Machine-learning estimates, not calculations

Cu2O, Ti(i) with charge +1, cuprite | ML-estimated HSE06 | long-range migration barrier: 0.45 eV
Hf0.5Zr0.5O2 in hafnia's polar orthorhombic form, with Hf and Zr in alternate (001) planes, lanthanum at a hafnium site paired with sodium at a hafnium site | ML-estimated HSE06 | binding energy (positive if they attract) (between neutral defects): 0.8 eV
MgO (space group Fm-3m), nearest-neighbor pair of interstitial O and a Mn_Mg substitution | surrogate HSE06 | binding energy for all-neutral constituents: 0.44 eV
alpha-Al2O3 (space group R-3c), Y at an Al site paired with a H interstitial | estimated HSE06 (remark: shallow levels aren't counted) | +1/-1 thermodynamic level (from VBM): 5.42 eV
zinc-blende BAs, O occupying one As site immediately neighbouring an extra O atom between lattice sites | ML-HSE06 | binding energy when E_F lies at the valence band's top: 1.29 eV
ZnSe (space group F-43m), As migration by the interstitial mechanism, zinc-blende, charge 0 | ML-predicted HSE06 | migration barrier: 0.62 eV
alpha-SnO, H_i defect and Cl on the O sublattice on neighbouring sites | estimated HSE06 | energy gain upon Cl_O(+1) + H_i(+1) → Cl_O–H_i(+2): -0.11 eV
3C-SiC, Nb_C substitution next to Ti substituting for C | ML-predicted HSE06 | association energy for Nb_C(+1) + Ti_C(+2) → Nb_C–Ti_C(+3): 0.09 eV
rutile GeO2, mobile interstitial W with charge +2 | ML-HSE06 | migration barrier: 1.83 eV
rutile TiO2, Au on interstitial sites in the +2 charge state | ML-estimated r2SCAN | migration barrier: 0.7 eV
zircon, ZrSiO4, N-on-O substitution and a single Cd atom replacing Si on neighbouring sites | ML-HSE06 (remark: shallow levels aren't counted) | transition level for +4/+3 relative to the VBM: 1.07 eV
zincite (ZnO), Fe_Zn-K_i pair | estimated HSE06 | energy released by the reaction Fe_Zn(+1) + K_i(+1) → Fe_Zn–K_i(+2): -0.45 eV
monoclinic HfO2, Lu on Hf's site next to interstitial N | ML-predicted HSE06 | stabilization energy of the pair in Lu_Hf(-1) + N_i(+1) → Lu_Hf–N_i(0): 0.55 eV
silicon, nearest-neighbour pair of Pd substituting for Si and the Pd-on-Si substitution | surrogate HSE06 (remark: shallow levels aren't counted) | transition level above valence band (0/-1): 0.88 eV
CaF2 (space group Fm-3m), vacancy of Ca next to interstitial Li | surrogate HSE06 | pair binding energy for a Fermi level at the conduction band's bottom: 1.35 eV
hexagonal La2O3, substitutional phosphorus on the lanthanum sublattice next to an O_i interstitial | surrogate HSE06 | neutral binding energy: 4.38 eV